Rb2Cu2PaSe4 (C2/m), (001) surface, from the bulk band edges; ML-r2SCAN+rVV10; IP: 1.72 eV
F₆K₂Pb (P6₃mc), (11-20) face, from the bulk band edges; ML-HSE06 hybrid DFT; IP: 10.65 eV
As₄F₁₃Rb (Ama2), (031) face, from the bulk band edges; ML-HSE06 hybrid DFT; IP: 8.57 eV
ZrTi4WO13 (C2/m), (110) surface, from the bulk band edges; ML-r2SCAN meta-GGA; IP: 7.68 eV
F₅MoZn (C2/c), (31-4) face, from the bulk band edges; ML-HSE06 hybrid DFT; IP: 7.48 eV
C₁₂H₁₄CuF₃O₂ (P-1), (100) face, from the bulk band edges; ML-r2SCAN+rVV10; IP: 4.87 eV
TlIn5S8 (C2/m), (101) surface, from the bulk band edges; ML-HSE06 hybrid DFT; IP: 6.36 eV
CaO₃Ti (Pm-3m), (110) face, from the bulk band edges; ML-HSE06 hybrid DFT; IP: 7.25 eV
AlN₄Y₃ (P2/m), (001) face, from the bulk band edges; ML-HSE06 hybrid DFT; IP: 4.20 eV
C₃H₄N₄ (P-1), (-212) face, from the bulk band edges; ML-HSE06 hybrid DFT; IP: 6.76 eV
Ge₂O₆Pb (C2/c), (110) face, from the bulk band edges; ML-HSE06 hybrid DFT; IP: 8.59 eV
O₆PtSeSr (P312), (11-20) face, from the bulk band edges; ML-r2SCAN meta-GGA; IP: 6.88 eV
F₆MnSr₂ (P2₁/c), (10-2) face, from the bulk band edges; ML-r2SCAN+U; IP: 5.71 eV
C₁₅H₁₅NSe₂ (P-1), (010) face, from the bulk band edges; ML-r2SCAN meta-GGA; IP: 4.76 eV
CdSiAs2 (P312), (0001) surface, from the bulk band edges; ML-HSE06 hybrid DFT; IP: 4.85 eV
O₁₈SrV₈ (P2/c), (100) face, from the bulk band edges; ML-r2SCAN meta-GGA; IP: 5.24 eV
AgCaF₈Zn₂ (I-4m2), (001) face, from the bulk band edges; ML-r2SCAN meta-GGA; IP: 8.11 eV
H₂La₂Mn₃O₁₆P₄ (P2₁/c), (10-1) face, from the bulk band edges; ML-r2SCAN+U; IP: 6.01 eV
Ge₂Se₇Y₂ (C2/c), (110) face, from the bulk band edges; ML-r2SCAN meta-GGA; IP: 6.05 eV
LiAgF4 (I4/mcm), (112) surface, from the bulk band edges; ML-HSE06 hybrid DFT; IP: 10.66 eV
BaMgS₄Zn₂ (I-42m), (001) face, from the bulk band edges; ML-r2SCAN meta-GGA; IP: 5.88 eV
Sr6BiAl(BO3)6 (R-3), (10-11) surface, from the bulk band edges; ML-r2SCAN meta-GGA; IP: 6.14 eV
Cl₂Sn (C2/c), (110) face, from the bulk band edges; ML-HSE06 hybrid DFT; IP: 6.46 eV
AgCNTe (P2₁/m), (001) face, from the bulk band edges; ML-HSE06 hybrid DFT; IP: 5.65 eV